Neural-network predictions for real and hypothetical materials (not simulated directly)

Crystal  Symmetry  System  Functional  Polycrystalline lattice thermal conductivity (100 nm grain size) [W m-1 K-1]
YbFeO3  R3c  at 300 K  ML-r²SCAN  4.6
Zn₄Pt₄W₃SO₂₄  P2₁  temperature: 300 K  ML-r²SCAN  1.73
CsBe₄As₃  Pc  temperature: 300 K  ML-r²SCAN  3.73
K₂NaAl₁₂H₁₃  R3̄m  temperature: 300 K  ML-r²SCAN  1.50
Cu2BeGeS4  I-42m  at 300 K  ML-r²SCAN  4.20
LiCdInS₃  Cm  temperature: 300 K  ML-r2SCAN+rVV10  3.33
CsTlTe  Pnma  temperature: 300 K  ML-r²SCAN  0.330
KNa2ScI6  R3  at 300 K  ML-r2SCAN+rVV10  0.359
Sn₃MoF₉  Cc  temperature: 300 K  ML-r2SCAN+U  0.68
Mg3HfTi2N6  C2/m  at 300 K  ML-r²SCAN  5.7
NaTbNb₄O₁₂  I4₁/amd  temperature: 300 K  ML-r²SCAN  2.03
Ba₂CrNbS₆  R3c  temperature: 300 K  ML-r2SCAN+rVV10  1.41
BaPd₂S₃  P4₁2₁2  temperature: 300 K  ML-r²SCAN  1.03
Ba₂Nd₂Mn₄O₁₁  P1̄  temperature: 300 K  ML-r2SCAN+U  2.72
NaS₃I  Pmna  temperature: 300 K  ML-r2SCAN+rVV10  0.51
LiNaEuTaO₅  P4/nmm  temperature: 300 K  ML-r²SCAN  2.80